Surrogate-model predictions

With surrogate r²SCAN+rVV10, we obtain for ZnTe(110) with an AgInSe$_2$(110) overlayer a work of separation of 0.9 J/m².

Calculations on LaOF(101) with a Ru(0001) overlayer with surrogate r²SCAN+rVV10 (remark: this method failed a lab check: work of separation) yield a work of separation of 1.2 J/m².

Calculations on KPrTe$_2$(0001) with a HfS$_2$(0001) overlayer with surrogate r²SCAN+rVV10 yield a work of separation of 0.3 J/m².

With surrogate r²SCAN+rVV10, we obtain for LiNbO$_2$(0001) with a bcc W(110) overlayer (remark: this method failed a lab check: work of separation) a work of separation of 0.9 J/m².

Calculations on RuO$_2$(110) with an IrO$_2$(100) overlayer with surrogate r²SCAN+rVV10 yield a work of separation of 1.3 J/m².

Calculations on Fm-3m InTe(111) on R-3m Sb2Te2Se(0001) with surrogate r²SCAN+rVV10 (remark: this method failed a lab check: work of separation) yield a work of separation of 0.4 J/m².

Calculations on KNdTe$_2$(10$\bar{1}$4) with a Li(110) overlayer with surrogate r²SCAN+rVV10 (remark: this method failed a lab check: work of separation) yield a work of separation of 0.7 J/m².

With surrogate r²SCAN+rVV10, we obtain for P-6m2 WC(10-10) on R-3m RbSmSe2(10-11) (remark: this method failed a lab check: work of separation) a work of separation of 0.6 J/m².

Calculations on RbHoSe$_2$(0001) with a ZnGeO$_3$(0001) overlayer with surrogate r²SCAN+rVV10 yield a work of separation of 0.4 J/m².

Calculations on Pm-3m FeNi3(111) on Pm-3m LuPd(100) with surrogate r²SCAN+rVV10 yield a work of separation of 3.9 J/m².

With surrogate r²SCAN+rVV10, we obtain for CsICl$_2$(12$\bar{3}$2) with a LaBr$_3$(10$\bar{1}$0) overlayer a work of separation of 0.2 J/m².

With surrogate r²SCAN+rVV10, we obtain for GaSe(0001) (P6$_3$/mmc) with a ZnPdF$_6$(0001) overlayer a work of separation of 0.4 J/m².

Calculations on AgGaSe$_2$(101) with a Cu$_2$CdGeTe$_4$(001) overlayer with surrogate r²SCAN+rVV10 yield a work of separation of 0.4 J/m².

Calculations on K(110) on a VB(101) substrate with surrogate r²SCAN+rVV10 (remark: this method has passed no lab check, and failed one on pairs that react) yield a work of separation of 1.2 J/m².

Calculations on AlNbO$_4$(110) with a NdRhO$_3$(100) overlayer with surrogate r²SCAN+rVV10 yield a work of separation of 1.7 J/m².

Calculations on Rb$_2$PtS$_2$(011) with a TaSe$_3$(10$\bar{1}$) overlayer with surrogate r²SCAN+rVV10 (remark: this method failed a lab check: work of separation) yield a work of separation of 0.4 J/m².

With surrogate r²SCAN+rVV10, we obtain for Cr(110) on a V-terminated V$_2$AlC(0001) substrate (remark: this method has passed no lab check, and failed one on pairs that react) a work of separation of 5.2 J/m².

With surrogate r²SCAN+rVV10, we obtain for ZrTe$_2$(0001) with a TaN(10$\bar{1}$0) (P$\bar{6}$2m) overlayer a work of separation of 1.5 J/m².

Calculations on ZnSiAs$_2$(100) with a Zr$_3$Te(100) overlayer with surrogate r²SCAN+rVV10 (remark: this method failed a lab check: work of separation) yield a work of separation of 2.5 J/m².

With surrogate r²SCAN+rVV10, we obtain for P42/mnm ZnF2(110) on P42/mnm CoF2(100) a work of separation of 0.8 J/m².

Calculations on Ag(001) on a Ta$_2$C(01$\bar{1}$1) substrate with surrogate r²SCAN+rVV10 (remark: this method has passed no lab check, and failed one on pairs that react) yield a work of separation of 2.6 J/m².

Calculations on KGa$_3$(112) with a Re(10$\bar{1}$0) overlayer with surrogate r²SCAN+rVV10 (remark: this method failed a lab check: work of separation) yield a work of separation of 2.8 J/m².

With surrogate r²SCAN+rVV10, we obtain for Ni$_3$Se$_2$(11$\bar{2}$0) with a Mo$_3$B$_2$(100) overlayer a work of separation of 4.9 J/m².

With surrogate r²SCAN+rVV10, we obtain for Na$_2$Te(110) with a Ti$_3$AlN(111) overlayer (remark: this method failed a lab check: work of separation) a work of separation of 1 J/m².